{"formula": "KMg₂Cd₂As₃", "sg": "Pnma, #62", "xc": "ML-r2SCAN+rVV10", "electron effective mass [m_e]": 0.12}
{"formula": "Ra₅Ag₂F₁₂", "sg": "P2₁/m, #11", "xc": "ML-DFT-r2SCAN", "electron effective mass [m_e]": 0.6}
{"formula": "Y₇CdF₂₃", "sg": "Pm, #6", "xc": "ML-DFT-r2SCAN", "electron effective mass [m_e]": 0.9}
{"formula": "LiPbCoO₄", "sg": "Imma, #74", "xc": "ML-r2SCAN+U", "electron effective mass [m_e]": 0.6}